ML-r2SCAN predicts that InRh2NbSi in I4mm, tetragonal has a plasma frequency of 3.69 eV.
ML-r2SCAN predicts that B2FeRh5 in Pbam, orthorhombic has a plasma frequency of 3.09 eV.
ML-r2SCAN gives Au4Ge2Bi3 in P-1 a plasma frequency of 5.02 eV.
ML-r2SCAN gives Sr2Mg4InMn3 in P-4m2 a plasma frequency of 2.98 eV.
ML-r2SCAN gives Mg3Er12Ti in P4/mmm, tetragonal a plasma frequency of 1.86 eV.
ML-r2SCAN predicts that VNiZn in I4mm, tetragonal has a plasma frequency of 3.87 eV.
ML-r2SCAN predicts that EuMgCo in Pnma, orthorhombic has a plasma frequency of 1.98 eV.
ML-r2SCAN predicts that Ag3Te2 in P-42_1m, tetragonal has a plasma frequency of 2.64 eV.